Ge4RhSnY4 in No. 99 by ML-r²SCAN → bulk modulus 83 GPa
IrNiSn2 in No. 26 by ML-r²SCAN → bulk modulus 141 GPa
Sb2SnTe3 in No. 164 by ML-r²SCAN+rVV10 → bulk modulus 34.9 GPa
CaGaSi in No. 62 by ML-r²SCAN → bulk modulus 60 GPa
Mg2Ti8N11 in P-1 by ML-r²SCAN → bulk modulus 245 GPa
HfS5Sc2 in No. 12 by ML-r²SCAN+rVV10 → bulk modulus 49.1 GPa
Hf4Rh3Zn in P4/mmm by ML-r²SCAN → bulk modulus 170 GPa
SrTeS3 in Pnma by ML-r²SCAN+rVV10 → bulk modulus 34.4 GPa
Al8Ru3Zn in No. 123 by ML-r²SCAN → bulk modulus 147 GPa
Ca3LiMoO6 in No. 11 by ML-r²SCAN+U → bulk modulus 110 GPa
CdO5Se2 in No. 14 by ML-r²SCAN → bulk modulus 32.1 GPa
CFe2Ge2Y2 in No. 12 by ML-r²SCAN → bulk modulus 103 GPa